Approximate values: calculated results with some random noise added.

Result for ZrSiO₄(110) [I4₁/amd] covered by BeSiN₂(100) [Pna2₁], approximate r2SCAN+rVV10 with HSE06 band edges level, valence band offset of BeSiN₂ with respect to ZrSiO₄: 3.87 eV.
According to approximate r2SCAN+rVV10 with HSE06 band edges, the valence band offset of MgPSe₃ with respect to GeH for 1L-GeH/1L-MgPSe₃ (remark: this method failed a lab check: barrier for holes) equals -1.08 eV.
According to approximate r2SCAN+rVV10 with HSE06 band edges, the valence band offset of BiOCl with respect to LaOI for 1L-LaOI/1L-BiOCl (remark: this method failed a lab check: barrier for holes) equals about -1.4 eV.
For a vacancy of Al next to interstitial H in theta-Al2O3 (C2/m), we find the approximate HSE binding energy E_b (> 0 is attractive) for neutral pair from neutral constituents to be 5.92 eV.
Going by approximate r2SCAN+rVV10 with HSE06 band edges, the E_c − E_F at the interface for the CaO(110)–Pb(111) interface should be about 1.6 eV.
Approximate r²SCAN | Mo on W's site next to a vacancy of W in 2H-WSe2 (P63/mmc) (remark: at or just beyond a band edge in HSE06) | (1+/0) defect level above the top of the valence band | -0.08 eV
Modelling Ge on Ga's site next to interstitial H in β-Ga2O3 (C2/m) with approximate HSE, one finds that the (2+/0) defect level below the bottom of the conduction band is 0.49 eV.
